Estimates for ideal, clean interfaces

SiC$_2$N$_4$(100) with a TaRu(110) overlayer
functional: estimated r2SCAN+rVV10
remark: this method failed a lab check: work of separation
separation work: 1.7 J/m²

ThIr$_5$(10-10) with a Sr(0001) overlayer
functional: estimated r2SCAN+rVV10
separation work: 3 J/m²

Nb$_3$Te(111) with a LaMg$_2$(111) overlayer
functional: estimated r2SCAN+rVV10
separation work: 2.4 J/m²

Sr$_2$NBr(0001) with a Co$_2$MnGe(100) overlayer
functional: estimated r2SCAN+rVV10
remark: this method failed a lab check: work of separation
separation work: 0.7 J/m²

HfSi(210) with a Nb$_3$Sn(100) overlayer
functional: estimated r2SCAN+rVV10
separation work: 3.6 J/m²

P63mc PbI2(0001) on I41/a SrZnF4(001)
functional: estimated r2SCAN+rVV10
separation work: 0.2 J/m²

P63/mmc Ru2B3(10-10) on Pbam Ca2SnO4(010)
functional: estimated r2SCAN+rVV10
remark: this method failed a lab check: work of separation
separation work: 2.8 J/m²

Ti$_5$Si$_3$(10-10) with a Ti$_2$GaC(0001) overlayer
functional: estimated r2SCAN+rVV10
separation work: 4.5 J/m²

AgAlSe$_2$(101) with a CsBr(110) overlayer
functional: estimated r2SCAN+rVV10
separation work: 0.3 J/m²

Pm-3m TiIr3(111) on Cmce CoGe2(110)
functional: estimated r2SCAN+rVV10
separation work: 4 J/m²

Al(100) with a NbIr(110) overlayer
functional: estimated r2SCAN+rVV10
separation work: 5.1 J/m²

Sr$_2$NBr(10-11) with a PdHg(101) overlayer
functional: estimated r2SCAN+rVV10
remark: this method failed a lab check: work of separation
separation work: 0.7 J/m²

Ge(111) with a NbAu$_2$(11-20) overlayer
functional: estimated r2SCAN+rVV10
remark: this method failed a lab check: work of separation
separation work: 2.5 J/m²

Ni$_3$C(01-12) with a LiPb(11-20) overlayer
functional: estimated r2SCAN+rVV10
separation work: 2.4 J/m²

Ti$_6$O(10-10) with a HfSi$_2$(021) overlayer
functional: estimated r2SCAN+rVV10
separation work: 4.1 J/m²

ZnSnF$_6$(01-12) with a W$_5$Si$_3$(101) overlayer
functional: estimated r2SCAN+rVV10
remark: this method failed a lab check: work of separation
separation work: 1.2 J/m²

rhombohedral Ga$_2$O$_3$(01-12) with an InPO$_4$(011) overlayer
functional: estimated r2SCAN+rVV10
separation work: 1.3 J/m²

KPrTe$_2$(0001) with a PdSb$_2$(111) overlayer
functional: estimated r2SCAN+rVV10
remark: this method failed a lab check: work of separation
separation work: 0.5 J/m²

Rb$_2$HgO$_2$(001) with a LiI(110) overlayer
functional: estimated r2SCAN+rVV10
separation work: 0.4 J/m²

WN(10-10) with an AlB2-type YSi$_2$(10-11) overlayer
functional: estimated r2SCAN+rVV10
separation work: 1.4 J/m²

ZrGe(110) with a ThP(100) overlayer
functional: estimated r2SCAN+rVV10
separation work: 1.6 J/m²

P63/mmc Ti3Al(10-10) on Fm-3m CaS(100)
functional: estimated r2SCAN+rVV10
remark: this method failed a lab check: work of separation
separation work: 1.2 J/m²

Pm-3m PdCu3(100) on Fm-3m NiO(100)
functional: estimated r2SCAN+rVV10
remark: this method failed a lab check: work of separation
separation work: 1.4 J/m²

BaSnO$_3$(100) with a Sr$_3$As$_4$(110) overlayer
functional: estimated r2SCAN+rVV10
separation work: 1.5 J/m²